Ni3VSeTe3 (R3m) / ML-r2SCAN / resistivity times mean free path along worst axis: 70 ×10⁻¹⁶ Ω m²
Ga10H8CdN6Se2 (P21/c) / ML-r2SCAN+rVV10 / distance to the next valence band: 0.01 eV
V2Pd5In5 (C2/m) / ML-r2SCAN / elastic constant (C33): 170 GPa
Hf2N3 (Ia-3) / ML-r2SCAN / density: 10 g/cm³